ML estimates for materials that may not exist (not first-principles results):

Task: estimate the ML-r2SCAN with HSE06's shift result for amorphous Si83H17 oxynitride with 81% N (remark: a learned potential made the glass; this method failed a lab check).
Answer: estimated Tauc bandgap E_g 4.7 eV

Task: estimate the ML-r2SCAN with HSE06's shift result for non-crystalline (HfO2)0.783(B2O3)0.087(WO3)0.13 (remark: a learned potential made the glass; this method failed a lab check).
Answer: estimated Tauc bandgap E_g 4.3 eV

Q: What does ML-r2SCAN with HSE06's shift give for non-crystalline Si0.76B0.12Zr0.12O0.78N0.78 (remark: a learned potential made the glass; this method failed a lab check)?
A: The estimated Tauc bandgap E_g is 3.8 eV.

Q: What does ML-r2SCAN with HSE06's shift give for amorphous Zn65In23W12 oxide (remark: a learned potential made the glass; this method failed a lab check)?
A: The estimated Tauc bandgap E_g is 2.9 eV.

Q: What does ML-r2SCAN with HSE06's shift give for non-crystalline Hf0.42Al0.37La0.21O1.33N0.25 (remark: a learned potential made the glass; this method failed a lab check)?
A: The estimated Tauc bandgap E_g is 4.3 eV.

Task: estimate the ML-r2SCAN with HSE06's shift result for non-crystalline (Nb2O5)0.533(Y2O3)0.336(TiO2)0.131 (remark: a learned potential made the glass; this method failed a lab check).
Answer: estimated Tauc bandgap E_g 4.4 eV

Task: estimate the ML-r2SCAN with HSE06's shift result for non-crystalline (TiO2)0.481(Lu2O3)0.175(Ta2O5)0.123(BaO)0.221 (remark: a learned potential made the glass; this method failed a lab check).
Answer: estimated Tauc bandgap E_g 4.5 eV

Task: estimate the ML-r2SCAN with HSE06's shift result for amorphous Al47Sr42B11 oxide (remark: a learned potential made the glass; this method failed a lab check).
Answer: estimated Tauc bandgap E_g 5.2 eV

Q: What does ML-r2SCAN with HSE06's shift give for non-crystalline Si0.77La0.15B0.08O0.47N0.95 (remark: a learned potential made the glass; this method failed a lab check)?
A: The estimated Tauc bandgap E_g is 4.5 eV.

Q: What does ML-r2SCAN with HSE06's shift give for non-crystalline GeO2–TiO2 (70 mol% GeO2, 30 mol% TiO2) (remark: a learned potential made the glass; this method failed a lab check)?
A: The estimated Tauc bandgap E_g is 4.8 eV.

Q: What does ML-r2SCAN with HSE06's shift give for amorphous Ge20S74Te6 (remark: a learned potential made the glass; this method failed a lab check)?
A: The estimated Tauc bandgap E_g is 2.0 eV.

Q: What does ML-r2SCAN with HSE06's shift give for amorphous As39Sb25Ga36 (remark: a learned potential made the glass; this method failed a lab check)?
A: The estimated Tauc bandgap E_g is 0.6 eV.

Task: estimate the ML-r2SCAN with HSE06's shift result for non-crystalline Hf0.53Al0.47O1.49N0.18 (remark: a learned potential made the glass; this method failed a lab check).
Answer: estimated Tauc bandgap E_g 4.6 eV

Task: estimate the ML-r2SCAN with HSE06's shift result for non-crystalline Ga6Ge74Sb20 (at.%) (remark: a learned potential made the glass; this method failed a lab check).
Answer: estimated Tauc bandgap E_g 0.3 eV

Q: What does ML-r2SCAN with HSE06's shift give for amorphous Nb65W35 oxide (remark: a learned potential made the glass; this method failed a lab check)?
A: The estimated Tauc bandgap E_g is 4.0 eV.

Q: What does ML-r2SCAN with HSE06's shift give for non-crystalline In9Ge22Te69 (at.%) (remark: a learned potential made the glass; this method failed a lab check)?
A: The estimated Tauc bandgap E_g is 0.6 eV.

Task: estimate the ML-r2SCAN with HSE06's shift result for non-crystalline Al0.67Hf0.17La0.08Si0.08O1.24N0.25 (remark: a learned potential made the glass; this method failed a lab check).
Answer: estimated Tauc bandgap E_g 5.0 eV

Task: estimate the ML-r2SCAN with HSE06's shift result for amorphous Si74B26 oxynitride with 59% N (remark: a learned potential made the glass; this method failed a lab check).
Answer: estimated Tauc bandgap E_g 4.9 eV

Q: What does ML-r2SCAN with HSE06's shift give for non-crystalline (SiO2)0.783(ZrO2)0.159(P2O5)0.058 (remark: a learned potential made the glass; this method failed a lab check)?
A: The estimated Tauc bandgap E_g is 6.1 eV.

Task: estimate the ML-r2SCAN with HSE06's shift result for non-crystalline (SiO2)0.71(Al2O3)0.187(Na2O)0.103 (remark: a learned potential made the glass; this method failed a lab check).
Answer: estimated Tauc bandgap E_g 6.4 eV

Q: What does ML-r2SCAN with HSE06's shift give for non-crystalline (BaO)0.675(La2O3)0.325 (remark: a learned potential made the glass; this method failed a lab check)?
A: The estimated Tauc bandgap E_g is 4.1 eV.

Task: estimate the ML-r2SCAN with HSE06's shift result for amorphous Ti48Ga39Si13 oxide (remark: a learned potential made the glass; this method failed a lab check).
Answer: estimated Tauc bandgap E_g 4.3 eV

Task: estimate the ML-r2SCAN with HSE06's shift result for amorphous Al43B30Si27 oxide (remark: a learned potential made the glass; this method failed a lab check).
Answer: estimated Tauc bandgap E_g 6.7 eV

Task: estimate the ML-r2SCAN with HSE06's shift result for non-crystalline (SnO2)0.41(Al2O3)0.205(ZnO)0.386 (remark: a learned potential made the glass; this method failed a lab check).
Answer: estimated Tauc bandgap E_g 2.9 eV